Output of a DFT surrogate for materials that may not exist (not calculations).

| formula | space group | method | result |
|---|---|---|---|
| Mn3LaC | R-3m, no. 166 | ML-r²SCAN | lowest of the three principal unscreened plasma energies 1.69 eV |
| U2N2Se | P-3m1, no. 164 | ML-r²SCAN | 650 nm reflectance 28.1 % |